| crystal | symmetry | system | theory | remark | result |
|---|---|---|---|---|---|
| 1L MoS2 on a ZrSiTe electrode | - | - | ML-r²SCAN+rVV10 with HSE06 band edges | this method failed a lab check | n-SBH 0.81 eV |
| WNiO3 | P63/mmc | - | ML-r²SCAN+U | - | shear modulus 86 GPa |
| MgInI4 | Pm | - | ML-r2SCAN | - | enthalpy of formation -0.87 eV atom⁻¹ |
| a-As50Ga6S37Se7 | - | - | an ML model of a learned potential | - | density ρ 3.66 g cm⁻³ |
| WAl6O12 | R32 | (01-12) facet | ML-r2SCAN | - | surface energy γ 1.69 J m-2 |
| Zr3GeO8 | I-42m | Nb on Zr's site | ML-r²SCAN with HSE06 band edges | further charges may be stable | acceptor level (−/0) above Ev 4.62 eV |
| bilayer Sb2PdS6 | - | - | ML-r²SCAN+rVV10 | this method failed a lab check | separation work 0.293 J m-2 |
| a-SiO2-HfO2-Al2O3-ZrO2 (24.4 mol% HfO2, 16.7 mol% ZrO2 and 11.1 mol% Al2O3, balance SiO2) | - | - | ML-r²SCAN+rVV10 | a learned potential made the glass | modulus of elasticity 97 GPa |
| cubic RbF(100) on a tetragonal Sr2ZnN2(110) substrate, lattice match 3 | - | - | ML-r²SCAN+rVV10 with HSE06 band edges | - | valence band discontinuity ΔEv (positive if higher in RbF) -5.50 eV |
| Ga2CoNa2O6 | C2/m | - | ML-HSE06 | - | estimated band gap 3.18 eV |
| a-Ti0.54Te0.25Zr0.21O2 | - | - | ML-r2SCAN | a learned potential made the glass | total dielectric constant (electronic + ionic) 24.7 |
| CdSnP2 (cadmium tin phosphide) | I-42d | Cd_i migration, ion charge: 2, path: the easiest | ML-HSE06 on a learned potential's paths | - | migration energy barrier 0.40 eV |
| amorphous Bi2O3/HfO2/SiO2-doped TeO2 (11.1 mol% Bi2O3, 4.4 mol% HfO2 and 3.3 mol% SiO2) | - | - | ML-r²SCAN with HSE06's shift | a learned potential made the glass; this method failed a lab check | estimated band gap energy by the Tauc method 3.62 eV |
| monolayer PtTe2 on Y(10-10) | - | - | ML-r²SCAN+rVV10 | - | unrelaxed interfacial cleavage energy 2.87 J m-2 |
| Mg5ZnCu4Ir | R3m | - | ML-r2SCAN | - | compression modulus 90 GPa |
| Ca2IrH5 | I4mm | - | ML-HSE06 | - | estimated band gap 1.20 eV |